Estimated by a model fitted to DFT

1. 4H-SiC, Ge_Si-Na_i complex: surrogate HSE06 association energy for Ge_Si(0) + Na_i(+1) → Ge_Si–Na_i(+1) 0.09 eV
2. monoclinic ZrO2, substitutional Sr on the Zr site next to one Na atom in place of a host Zr atom: ML-predicted HSE06 (remark: shallow levels aren't counted) depth of the -3/-5 level below the CBM 2.77 eV